Q: What does an ML model of a dielectric-dependent hybrid + SOC give for Ba0.5Pb0.5SnO3/NaTaO3 on SrZr0.75Ti0.25O3(001) (remark: this method failed a lab check)?
A: The valence band offset Ev(Ba0.5Pb0.5SnO3) − Ev(NaTaO3) is 0.1 eV.

Task: estimate the ML-r²SCAN result for an isolated Al solute atom in lanthanum (La) in Fm-3m.
Answer: dissolution energy from the elemental solute -0.6 eV

Q: What does ML-r2SCAN+rVV10 with HSE06 band edges give for the 1L-Sb2Te3/Sn(101) interface (remark: this method failed a lab check)?
A: The Schottky barrier height for electrons is -0.2 eV.

Q: What does ML-HSE06 give for amorphous Si78Mg22 oxynitride with 10% N (remark: a learned potential made the glass)?
A: The estimated gap with tail states is 4.9 eV.

Task: estimate the ML-HSE06 + SOC result for the InP1−xSbx (x = 0.4375)/In0.125Al0.875As0.4375Sb0.5625 heterojunction, coherently strained to (001)-oriented In0.25Ga0.75As (remark: this method failed a lab check).
Answer: valence band offset Ev(InP0.5625Sb0.4375) − Ev(In0.125Al0.875As0.4375Sb0.5625) 0.3 eV

Q: What does an ML model of the study of adsorption in HSE06+D4 (starting from r2SCAN's structures) give for the (10-1) surface of ZnZr4N6 in C2/m?
A: The hydrogen adsorption energy E_ads at the HSE06-D4 level is -0.5 eV.

Task: estimate the ML-r2SCAN+rVV10 with HSE06 band edges result for hexagonal BN(0001) with a Ba3V2O8(0001) overlayer.
Answer: valence band offset Ev(Ba3V2O8) − Ev(BN) 1.2 eV

Task: estimate the ML-r2SCAN+rVV10 result for Ta0.75Ga0.25Ox glass (remark: a learned potential made the glass).
Answer: elastic modulus (E) 89 GPa

Task: estimate the ML-r2SCAN+rVV10 result for W5Si3(110) on Cu(100) (remark: this method failed a lab check).
Answer: work of separation per unit area 3.8 J/m2

Task: estimate the ML-r²SCAN result for Al3Hf6InMgZn3 in R-3m.
Answer: unscreened plasma frequency 2.6 eV

Q: What does ML-r²SCAN give for amorphous SiO2 with a Ti3Tc overlayer (remark: a learned potential made the glass; this method failed a lab check)?
A: The effective gate work function φm,eff is 3.7 eV.

Task: estimate the ML-r2SCAN+D3 result for amorphous Ge12Sb3Se55S30 (remark: a learned potential made the glass).
Answer: energy of formation 0.0 eV per atom